# Learned estimates of DFT results for known or invented materials

ML-r2SCAN+U run on PbCu2(HPO3)3 [Cm] (remark: without LO-TO splitting) finished: highest zone-center phonon = 2742 cm⁻¹
ML-r2SCAN run on cubic palladium zinc silicide Pd6Zn2Si [Fm-3m, no. 225] finished: plasma frequency = 3.98 eV